MnAlIn2F8 (P-1) | ML-r²SCAN | ΔEf -2.91 eV per atom
Ge (110) with a ScAg4 overlayer | ML-r2SCAN with HSE06 band edges (remark: this method failed a lab check) | Schottky barrier to the conduction band 0.43 eV
Si0.67Sc0.22Y0.11O1.835 glass | ML-r²SCAN (remark: a learned potential made the glass) | formation energy -3.16 eV per atom
amorphous Ge33Sb25Te42 | ML-r2SCAN+rVV10 (remark: a learned potential made the glass) | formation energy 0.08 eV per atom
Sr2SiO4 (I4/mmm), Sr and Si on each other's sites, charge: 0 | ML-r²SCAN | antisite pair formation energy (nearby sites) 7.46 eV
Na3Sr2Sc2UTe9 (I-4m2) | ML-r2SCAN+rVV10 | electron effective mass 3.3 m_e
Ag2ZnSiTe4 (I-42m), (101) surface, from the bulk band edges | ML-r2SCAN+rVV10 | ionization potential (IP) 5.15 eV
Fe5Co24 (P-1) | ML-r²SCAN | ωp 6.18 eV
RbSr5Cl11 (C2/m) | ML-r2SCAN+rVV10 | predicted energy gap 5.80 eV
F-43m CdSe(110) on Pca21 HfO2(100), fit 2 | ML-r2SCAN+rVV10 with HSE06 band edges | valence-band edge of CdSe above that of HfO2 2.51 eV
monoclinic Gd3BiO3 (20-1)/cubic Si (100) heterostructure | ML-r2SCAN+rVV10 with HSE06 band edges (remark: 4f levels left out) | valence-band edge of Gd3BiO3 above that of Si 0.94 eV
TaSiLaOxNy glass (Ta:Si:La = 63:26:11, O:N = 84:16) | an ML model of a learned potential | mass density 6.07 g/cc
ordered In0.75Ga0.25N (Cm), v_{N} defect | ML-DD-RSH-CAM (remark: further charges may be stable) | (+/0) thermodynamic transition level above the valence band edge 1.01 eV
SrMoO4 (I4_1/a), migration of the strontium vacancy, ion charge: 2, path: the easiest | ML-HSE06 on a learned potential's paths | E_mig 1.84 eV
CaY2HfSe6 (Cmcm), (010) face | ML-r2SCAN+rVV10 | ionization potential (IP) 4.51 eV
Sc2Co6B (I4/mmm), (114) face | ML-RPBE | DFT-RPBE OH adsorption energy -1.40 eV